At the ML-HSE level, the (110) facet of orthorhombic KGd2CuS4 (Cmc21) (from the bulk band edges) shows a valence band maximum below the vacuum level of 4.9 eV.
At the ML-HSE level, the (110) facet of cubic Rb2GdBiO6 (Fm-3m) (from the bulk band edges) shows a valence band maximum below the vacuum level of 6.8 eV.
At the ML-HSE level, the (110) facet of monoclinic LiCrGe2O6 (P21/c) (from the bulk band edges) shows a valence band maximum below the vacuum level of 8.1 eV.
At the ML-r2SCAN+rVV10 level, the (10-1) facet of monoclinic BaP2 (C2/c) (from the bulk band edges) shows a valence band maximum below the vacuum level of 3.5 eV.
According to ML-HSE, the (010) facet of monoclinic Cu2CdSiSe3S (Cm) (from the bulk band edges) has a valence band maximum below the vacuum level of 6.1 eV.
According to ML-r²SCAN, the (010) surface of MgWO4 (P2/c) (from the bulk band edges) has a valence band maximum below the vacuum level of 7.2 eV.
According to ML-r²SCAN, the (10-2) facet of monoclinic Sc6Si4O17 (P2/c) (from the bulk band edges) has a valence band maximum below the vacuum level of 7.6 eV.
At the ML-r2SCAN+rVV10 level, the (010) surface of C8H24F6N7PdSb (P-1) (from the bulk band edges) shows a valence band maximum below the vacuum level of 5.5 eV.
According to ML-HSE, the (100) facet of tetragonal BeZn4O5 (I-4m2) (from the bulk band edges) has a valence band maximum below the vacuum level of 7.0 eV.
At the ML-r²SCAN level, the (010) facet of orthorhombic LiHfF5 (Immm) (from the bulk band edges) shows a valence band maximum below the vacuum level of 10.0 eV.
At the ML-HSE level, the (011) facet of orthorhombic NbSbO5 (Pnma) (from the bulk band edges) shows a valence band maximum below the vacuum level of 9.2 eV.
At the ML-r²SCAN level, the (-111) facet of triclinic Zr2MoO7 (P-1) (from the bulk band edges) shows a valence band maximum below the vacuum level of 7.6 eV.
At the ML-HSE level, the (001) facet of tetragonal FeIn2Se4 (iron indium selenide) (I-4) (from the bulk band edges) shows a valence band maximum below the vacuum level of 6.3 eV.
At the ML-HSE level, the (01-12) facet of rhombohedral AlRhF6 (R-3) (from the bulk band edges) shows a valence band maximum below the vacuum level of 10.4 eV.
According to ML-r²SCAN, the (11-20) surface of RbAsF6 (R-3) (from the bulk band edges) has a valence band maximum below the vacuum level of 10.1 eV.
According to ML-HSE, the (11-20) facet of rhombohedral HgAl4As4Se (R3m) (from the bulk band edges) has a valence band maximum below the vacuum level of 5.7 eV.
According to ML-HSE, the (100) facet of triclinic BaCa2Mg3As8 (P-1) (from the bulk band edges) has a valence band maximum below the vacuum level of 4.1 eV.
According to ML-HSE, the (010) facet of orthorhombic PO2 (Pnma) (from the bulk band edges) has a valence band maximum below the vacuum level of 9.3 eV.
At the ML-r2SCAN+U level, the (10-1) surface of V2WO7 (P21/c) (from the bulk band edges) shows a valence band maximum below the vacuum level of 6.8 eV.
At the ML-HSE level, the (001) facet of orthorhombic FeGaO3 (gallium ferrite) (Pcca) (from the bulk band edges) shows a valence band maximum below the vacuum level of 8.3 eV.
At the ML-r²SCAN level, the (11-20) facet of rhombohedral MgPtO3 (R3c) (from the bulk band edges) shows a valence band maximum below the vacuum level of 7.1 eV.
At the ML-r²SCAN level, the (001) surface of Ti4Nb3SnBi3O22 (I41/a) (from the bulk band edges) shows a valence band maximum below the vacuum level of 7.0 eV.
According to ML-HSE, the (110) facet of monoclinic C10H18N2O8Zn (P21/c) (from the bulk band edges) has a valence band maximum below the vacuum level of 7.0 eV.
According to ML-HSE, the (40-1) facet of monoclinic C20H12Br2N2 (C2/m) (from the bulk band edges) has a valence band maximum below the vacuum level of 6.1 eV.
At the ML-HSE level, the (100) surface of NaAlSiO4 (P213) (from the bulk band edges) shows a valence band maximum below the vacuum level of 8.3 eV.
According to ML-r²SCAN, the (011) facet of orthorhombic BeGeAsP (I212121) (from the bulk band edges) has a valence band maximum below the vacuum level of 4.8 eV.
At the ML-HSE level, the (041) facet of orthorhombic B4C (boron carbide) (Cmc21) (from the bulk band edges) shows a valence band maximum below the vacuum level of 6.4 eV.
At the ML-HSE level, the (101) facet of monoclinic Ba4Bi4Te3Se3O4 (P21/m) (from the bulk band edges) shows a valence band maximum below the vacuum level of 4.6 eV.
According to ML-HSE, the (110) facet of orthorhombic SrPbHf2O6 (Imm2) (from the bulk band edges) has a valence band maximum below the vacuum level of 6.0 eV.
According to ML-HSE, the (010) facet of orthorhombic SrAsO(InO3) (Pccn) (from the bulk band edges) has a valence band maximum below the vacuum level of 6.3 eV.
At the ML-HSE level, the (01-12) facet of rhombohedral Na2Nb3AgF18 (R-3) (from the bulk band edges) shows a valence band maximum below the vacuum level of 8.9 eV.
According to ML-HSE, the (021) facet of orthorhombic Lu2O3 (lutetium oxide) (Pbcn) (from the bulk band edges) has a valence band maximum below the vacuum level of 6.8 eV.